Rb2HgTe2 (I2_13) | ML-r²SCAN | r2SCAN Eg w/o SOC 1.79 eV